Surrogate-model predictions

| compound | space group | system | theory | migration barrier [eV] |
|---|---|---|---|---|
| 3C-silicon carbide | - | Co interstitial migration, net charge 0 | ML-predicted DFT (r2SCAN) | 1.77 |
| ZnS | F-43m | Nb migration by the vacancy mechanism, zinc-blende, on Zn's site, paired with a vacancy of Zn, charge -1 | ML-predicted DFT (r2SCAN) | 1.71 |
| bixbyite scandium oxide | - | N interstitial migration, singly negative | surrogate DFT (r2SCAN) | 1.45 |
| ZnTe | F-43m | H migration by the interstitial mechanism, zinc-blende, charge -1 | ML-DFT (r2SCAN) | 0.87 |